Learned estimates of DFT results for known or invented materials

When the junction between In<sub>0.125</sub>Ga<sub>0.875</sub>As and Al<sub>0.5</sub>Ga<sub>0.5</sub>As<sub>0.25</sub>Sb<sub>0.75</sub>, coherently strained to (001)-oriented InP is calculated with ML-HSE06+SOC (remark: this method failed a lab check), the electron barrier from the first layer into the second is 0.86 eV.
When the junction between Hg<sub>0.625</sub>Zn<sub>0.375</sub>S<sub>0.8125</sub>Te<sub>0.1875</sub> and Zn<sub>0.0625</sub>Cd<sub>0.5</sub>Mg<sub>0.4375</sub>S<sub>0.625</sub>Se<sub>0.375</sub>, coherently strained to (001)-oriented Zn<sub>0.0625</sub>Cd<sub>0.9375</sub>S is calculated with ML-HSE06+SOC (remark: this method failed a lab check), the electron barrier from the first layer into the second is 0.98 eV.
When the junction between Si<sub>0.03125</sub>Ge<sub>0.96875</sub> and In<sub>0.125</sub>Ga<sub>0.875</sub>As<sub>0.75</sub>P<sub>0.25</sub>, coherently strained to (001)-oriented Al<sub>0.4375</sub>Ga<sub>0.5625</sub>As is calculated with ML-HSE06+SOC (remark: this method failed a lab check), the electron barrier from the first layer into the second is 0.01 eV.
When the junction between In<sub>0.25</sub>Al<sub>0.75</sub>As and In<sub>0.0625</sub>Al<sub>0.9375</sub>As, coherently strained to (001)-oriented In<sub>0.6875</sub>Ga<sub>0.3125</sub>As is calculated with ML-HSE06+SOC (remark: this method failed a lab check), the electron barrier from the first layer into the second is -0.12 eV.
When the junction between MgTe and ZnSe, coherently strained to (001)-oriented ZnSe is calculated with ML-HSE06+SOC (remark: this method failed a lab check), the electron barrier from the first layer into the second is -0.40 eV.
When InP/In0.6875Ga0.3125As0.375P0.625 on InAs0.9375Sb0.0625(110) is calculated with ML-HSE06+SOC (remark: this method failed a lab check), the electron barrier from the first layer into the second is -0.19 eV.
We ran ML-HSE06+SOC on In0.75Ga0.25As0.4375P0.5625/Al0.125Ga0.875As0.625Sb0.375 on InP(001) (remark: this method failed a lab check) and found that its electron barrier from the first layer into the second is 0.31 eV.
We ran ML-HSE06+SOC on the junction between Al<sub>0.875</sub>Ga<sub>0.125</sub>As and Ge, coherently strained to (001)-oriented GaAs (remark: this method failed a lab check) and found that its electron barrier from the first layer into the second is -0.06 eV.